Estimated by a model fitted to DFT

Calculations on N on O's site next to Na on Hf's site in polar orthorhombic HfO2 with ML-predicted HSE06 yield a binding energy (positive if they attract) (N_O(-1) + Na_Hf(-3) → N_O–Na_Hf(-4)) of -0.82 eV.
With estimated HSE06, we obtain for a complex of an As_O substitution and a Ge_Al substitution in α-Al2O3 a complex binding energy for total charge +3 of -0.2 eV.
Calculations on the first-neighbour pair formed by Pt on the Si sublattice and the Ag-on-Si substitution in diamond cubic Si in Fd-3m with ML-predicted HSE06 yield an association energy for Ag_Si(0) + Pt_Si(0) → Ag_Si–Pt_Si(0) of 1.54 eV.
With estimated HSE06, we obtain for Be on C's site next to Cl on C's site in 4H-SiC a complex binding energy, Be_C(-1) + Cl_C(+3) → Be_C–Cl_C(+2) of 1.83 eV.